Surrogate-model predictions

Crystal; Case; Functional; Result
rutile SnO2; Ti_Sn substitutional defect immediately neighbouring one Li atom in place of a host Sn atom; surrogate HSE06; binding energy of the pair in charge state -3 0.38 eV
silicon; Si interstitial next to the Si interstitial; surrogate HSE06; binding energy of the pair in charge state 0 3.64 eV